Calculated results with some random noise added

Within approximate DFT-HSE06, a substitutional S impurity at the O site in baddeleyite-type hafnium dioxide is found to have a transition level (+2/+4) above E_v of 1.5 eV.